HoRbF4 | ML-estimated coefficient of linear thermal expansion | 17.4 ppm/K
The ML-estimated longitudinal speed of sound characteristic of Eu2BaN2 is 3.29 km/s.
Hint: Pb2MgSrO6 has an ML-estimated bandgap of 2.15 electron volts.
MgIr0.52Ru0.48O3 has an ML-estimated band gap of 0.18 electronvolts.
We note that K3Ba6DyCrP7 has an ML-estimated band-gap energy of 1.17 eV.
Example 2.3. LaAgTe2 has an ML-estimated band gap of 1.23 eV.
Actually the ML-estimated mean atomic volume of B6Mo2H4Se4F5 is 13.66 Å³/atom.
Likewise, K2SI6 possesses an ML-estimated compression modulus of 12.3 GPa.
Parameter used for NdLiH2S2O9 [P3121] — ML-estimated c-axis lattice constant: 10.7 ångströms
The ML-estimated atomic volume Ω of La0.96Ca0.04 is 37.7 Å³ per atom (room temperature).
Likewise, Zn3Sn3BSb6As possesses an ML-estimated enthalpy of formation of -0.01 eV/at..
> what's the room-temperature ML-estimated mean atomic volume of OsLa?
24.0 Å³ per atom
The ML-estimated band gap energy of Ag3.17Ba6Ge3.83S16 is of order 1.97 eV.
Datasheet — VAg2RbS4
ML-estimated volume per atom V₀ ........ 25.6 Å³
The ML-estimated mean atomic volume of Ir5AuO14 (P21/c) at room temperature is 10.5 Å³.
C4Cd7Cs19H19N4Se19 (room temperature) — ML-estimated volume per atom V₀: 26 Å³ per atom